In0.125Al0.875P0.6875Sb0.3125–AlSb0.625As0.375 heterointerface grown on Si(001) / ML-HSE06 + SOC (remark: this method failed a lab check) / VBO (In0.125Al0.875P0.6875Sb0.3125 relative to AlAs0.375Sb0.625): -0.45 eV
Zn0.625Hg0.375Te–MgTe heterointerface grown on CdTe(001) / ML-HSE06 + SOC (remark: this method failed a lab check) / VBO (Hg0.375Zn0.625Te relative to MgTe): 1.00 eV
Al0.125Ga0.875Sb/In0.125Ga0.875Sb on GaSb(001) / ML-HSE06 + SOC (remark: this method failed a lab check) / VBO (Al0.125Ga0.875Sb relative to In0.125Ga0.875Sb): -0.10 eV
Hg0.1875Zn0.8125Se/ZnS0.125Se0.875 on Zn0.9375Cd0.0625S(001) / ML-HSE06 + SOC (remark: this method failed a lab check) / VBO (Hg0.1875Zn0.8125Se relative to ZnS0.125Se0.875): 0.28 eV
Al0.9375In0.0625As–GaSb0.125As0.875 heterointerface grown on AlAs0.625Sb0.375(001) / ML-HSE06 + SOC (remark: this method failed a lab check) / VBO (In0.0625Al0.9375As relative to GaAs0.875Sb0.125): -0.65 eV
InAs–Al0.625Ga0.375As0.625Sb0.375 heterointerface grown on InAs(001) / ML-HSE06 + SOC (remark: this method failed a lab check) / VBO (InAs relative to Al0.625Ga0.375As0.625Sb0.375): -0.19 eV
In0.5625Al0.1875Ga0.25As0.9375P0.0625–Hg0.25Zn0.5Cd0.25Se heterointerface grown on GaAs(001) / ML-HSE06 + SOC (remark: this method failed a lab check) / VBO (In0.5625Al0.1875Ga0.25As0.9375P0.0625 relative to Hg0.25Zn0.5Cd0.25Se): 0.56 eV
GaN–Ga0.625In0.375N heterointerface grown on GaN(10−10) / ML-HSE06 + SOC (remark: this method failed a lab check) / VBO (GaN relative to In0.375Ga0.625N): -0.35 eV
GaAs0.625Sb0.375/Zn0.1875Cd0.8125Se on InP(001) / ML-HSE06 + SOC (remark: this method failed a lab check) / VBO (GaAs0.625Sb0.375 relative to Zn0.1875Cd0.8125Se): 1.13 eV
AlAs–GaSb0.125As0.875 heterointerface grown on GaAs(110) / ML-HSE06 + SOC (remark: this method failed a lab check) / VBO (AlAs relative to GaAs0.875Sb0.125): -0.82 eV
ZnS0.1875Te0.8125/In0.625Ga0.375As0.625P0.375 on GaAs0.1875Sb0.8125(001) / ML-HSE06 + SOC (remark: this method failed a lab check) / VBO (ZnS0.1875Te0.8125 relative to In0.625Ga0.375As0.625P0.375): -0.13 eV
Al0.0625In0.9375P–In0.8125Al0.0625Ga0.125As0.5P0.5 heterointerface grown on GaAs(001) / ML-HSE06 + SOC (remark: this method failed a lab check) / VBO (In0.9375Al0.0625P relative to In0.8125Al0.0625Ga0.125As0.5P0.5): -0.31 eV
Si0.625Ge0.375/Si0.75Ge0.25 on GaAs(110) / ML-HSE06 + SOC (remark: this method failed a lab check) / VBO (Si0.625Ge0.375 relative to Si0.75Ge0.25): 0.08 eV
GaSb0.6875As0.3125–Ga0.3125In0.6875As heterointerface grown on GaAs(001) / ML-HSE06 + SOC (remark: this method failed a lab check) / VBO (GaAs0.3125Sb0.6875 relative to In0.6875Ga0.3125As): 0.60 eV
Al0.625In0.375Sb–In0.6875Al0.1875Ga0.125As heterointerface grown on In0.375Al0.625Sb(001) / ML-HSE06 + SOC (remark: this method failed a lab check) / VBO (In0.375Al0.625Sb relative to In0.6875Al0.1875Ga0.125As): 0.12 eV
Al0.9375In0.0625As–Al0.5625Ga0.4375As0.4375Sb0.5625 heterointerface grown on InAs(001) / ML-HSE06 + SOC (remark: this method failed a lab check) / VBO (In0.0625Al0.9375As relative to Al0.5625Ga0.4375As0.4375Sb0.5625): -0.43 eV
InP0.9375As0.0625–GaSb0.125As0.875 heterointerface grown on InP(001) / ML-HSE06 + SOC (remark: this method failed a lab check) / VBO (InAs0.0625P0.9375 relative to GaAs0.875Sb0.125): -0.64 eV
Ga0.25In0.75As–AlSb0.5As0.5 heterointerface grown on In0.375Al0.625As(001) / ML-HSE06 + SOC (remark: this method failed a lab check) / VBO (In0.75Ga0.25As relative to AlAs0.5Sb0.5): 0.08 eV
In0.5Ga0.5As0.9375Sb0.0625–Ga0.4375Al0.5625As heterointerface grown on AlSb(001) / ML-HSE06 + SOC (remark: this method failed a lab check) / VBO (In0.5Ga0.5As0.9375Sb0.0625 relative to Al0.5625Ga0.4375As): 0.16 eV
Ge–Al0.5In0.5P heterointerface grown on AlAs0.25P0.75(001) / ML-HSE06 + SOC (remark: this method failed a lab check) / VBO (Ge relative to In0.5Al0.5P): 1.38 eV
In0.1875Ga0.8125As0.4375Sb0.5625–Al0.875In0.125P heterointerface grown on GaP(001) / ML-HSE06 + SOC (remark: this method failed a lab check) / VBO (In0.1875Ga0.8125As0.4375Sb0.5625 relative to In0.125Al0.875P): 1.94 eV
Ga0.0625In0.9375As–Al0.9375In0.0625As heterointerface grown on In0.8125Al0.1875P(001) / ML-HSE06 + SOC (remark: this method failed a lab check) / VBO (In0.9375Ga0.0625As relative to In0.0625Al0.9375As): 0.62 eV
Ga0.5In0.5As–Al0.0625Ga0.9375As0.375Sb0.625 heterointerface grown on InP(001) / ML-HSE06 + SOC (remark: this method failed a lab check) / VBO (In0.5Ga0.5As relative to Al0.0625Ga0.9375As0.375Sb0.625): -0.48 eV
GaSb0.625As0.375–Zn0.6875Hg0.3125Se heterointerface grown on ZnTe(001) / ML-HSE06 + SOC (remark: this method failed a lab check) / VBO (GaAs0.375Sb0.625 relative to Hg0.3125Zn0.6875Se): 0.88 eV
Zn0.125Cd0.625Mg0.25Te/Hg0.1875Cd0.8125Te on InSb(110) / ML-HSE06 + SOC (remark: this method failed a lab check) / VBO (Zn0.125Cd0.625Mg0.25Te relative to Hg0.1875Cd0.8125Te): -0.26 eV
In0.25Ga0.75P0.375Sb0.625–GaSb0.25As0.75 heterointerface grown on InP(001) / ML-HSE06 + SOC (remark: this method failed a lab check) / VBO (In0.25Ga0.75P0.375Sb0.625 relative to GaAs0.75Sb0.25): 0.16 eV
In0.3125Ga0.6875As/Al0.875Ga0.125As on In0.1875Ga0.8125P(001) / ML-HSE06 + SOC (remark: this method failed a lab check) / VBO (In0.3125Ga0.6875As relative to Al0.875Ga0.125As): 0.65 eV
Ga0.375Al0.625As–Al0.3125In0.6875P heterointerface grown on GaAs(001) / ML-HSE06 + SOC (remark: this method failed a lab check) / VBO (Al0.625Ga0.375As relative to In0.6875Al0.3125P): 0.23 eV
GaSb0.5As0.5–AlSb0.75As0.25 heterointerface grown on ZnS0.625Te0.375(110) / ML-HSE06 + SOC (remark: this method failed a lab check) / VBO (GaAs0.5Sb0.5 relative to AlAs0.25Sb0.75): 0.12 eV
Ga0.1875In0.8125P–In0.3125Al0.25Ga0.4375As0.8125Sb0.1875 heterointerface grown on InP(001) / ML-HSE06 + SOC (remark: this method failed a lab check) / VBO (In0.8125Ga0.1875P relative to In0.3125Al0.25Ga0.4375As0.8125Sb0.1875): -0.47 eV
In0.1875Ga0.8125As0.25Sb0.75–InAs heterointerface grown on GaSb(001) / ML-HSE06 + SOC (remark: this method failed a lab check) / VBO (In0.1875Ga0.8125As0.25Sb0.75 relative to InAs): 0.50 eV
In0.9375Al0.0625As0.1875P0.8125–Ge0.1875Si0.8125 heterointerface grown on InP(001) / ML-HSE06 + SOC (remark: this method failed a lab check) / VBO (In0.9375Al0.0625As0.1875P0.8125 relative to Si0.8125Ge0.1875): -0.47 eV